Estimated by a model fitted to DFT

I4/mcm CuAl2(110) on P-3m1 SrMg2N2(0001) | ML-estimated r²SCAN+rVV10 (remark: this method failed a lab check: work of separation) | W_sep 1.62 J/m^2
orthorhombic zirconium digermanide (010)/orthorhombic Cu2SnTe3(101) interface | ML-estimated r²SCAN+rVV10 | W_sep 1.46 J/m^2
I41md NbP(001) on I-4 Ti3Ge(110) | ML-estimated r²SCAN+rVV10 | W_sep 3.81 J/m^2
P6/mmm CoSn(10-10) on P63/mmc Ti2AlC(0001) | ML-estimated r²SCAN+rVV10 | W_sep 4.33 J/m^2
silica(100) (rutile structure) covered by antimony(0001) | ML-estimated r²SCAN+rVV10 (remark: this method failed a lab check: a work of adhesion's change between two substrates) | W_sep 0.24 J/m^2
hexagonal Pt2Ge(10-10)/tetragonal Zr9S2(001) interface | ML-estimated r²SCAN+rVV10 | W_sep 5.03 J/m^2
Pnma Ni3B(011) on P-62m TaN(10-11) | ML-estimated r²SCAN+rVV10 | W_sep 3.72 J/m^2
hexagonal Ru7B3(0001)/trigonal BaMg2P2(0001) interface | ML-estimated r²SCAN+rVV10 (remark: this method failed a lab check: work of separation) | W_sep 2.88 J/m^2
orthorhombic V6Si5(011)/β′-NbRu(101) interface | ML-estimated r²SCAN+rVV10 | W_sep 4 J/m^2
Fm-3m Fe3Si(111) on Fm-3m LaH2(111) | ML-estimated r²SCAN+rVV10 | W_sep 2.58 J/m^2
tetragonal diiron boride (001)/monoclinic hafnium triselenide (10-1) interface | ML-estimated r²SCAN+rVV10 (remark: this method failed a lab check: work of separation) | W_sep 2.19 J/m^2
cubic barium zirconate (110)/rhombohedral Ba3W2O9(01-12) interface | ML-estimated r²SCAN+rVV10 | W_sep 1.32 J/m^2
orthorhombic platinum monogermanide (001)/tetragonal scandium vanadate (101) interface | ML-estimated r²SCAN+rVV10 (remark: this method failed a lab check: work of separation) | W_sep 0.71 J/m^2
tungsten dioxide (100) (tugarinovite structure) covered by calcium(001) | ML-estimated r²SCAN+rVV10 (remark: this method has passed no lab check, and failed one on pairs that react) | W_sep 2.15 J/m^2
tetragonal barium molybdate (112)/rhombohedral aluminum fluoride (01-12) interface | ML-estimated r²SCAN+rVV10 | W_sep 1.03 J/m^2
WC-type molybdenum phosphide (10-11)/scheelite-type SrZnF4(101) interface | ML-estimated r²SCAN+rVV10 (remark: this method failed a lab check: work of separation) | W_sep 1.12 J/m^2